Cd2Cl10NaPb2Rb (#2)
functional: ML-r2SCAN+rVV10 shifted to the HSE06 gap
refractive index at 589 nm: 1.89

InSbS3 (R-3m)
functional: ML-r2SCAN+rVV10 shifted to the HSE06 gap
refractive index at 589 nm: 3.94

Ca3Cl4I4Na2 (#4)
functional: ML-r2SCAN+rVV10 shifted to the HSE06 gap
refractive index at 589 nm: 1.82

Na4V3Te3Pt2 (P1)
functional: ML-r2SCAN+rVV10 shifted to the HSE06 gap
refractive index at 589 nm: 3.10